Estimates, from a fitted model

For each compound: ML-estimated elastic constant C11 [GPa]; ML-estimated modulus of rigidity [gigapascals]; ML-estimated bulk modulus [GPa]
NaNb2Tl2F13 is 41.0 10.2 21.8
CsFe0.02Mn0.98I3 (space group P63/mmc) is 21.9 5.8 12.4
PtPd24ZnTi3 is 242 60 186
CsZnF3 (space group Pm-3m) is 109 33.9 67
AgEuRb2Cl6 (space group Fm-3m, No. 225) is 42.8 9.2 26.1
In0.024Al0.776Co6.32W0.88 is 276 100 208
Fe4Pr6O15 is 250 72 163
Sc0.96Li0.04C0.94 is 283 89 150